# Estimates from a network trained on simulations for possibly hypothetical materials (not simulated directly)

[ML-r²SCAN] Sr3Nb2O8 [P-3m1, #164]: gap slope with pressure = 29 meV/GPa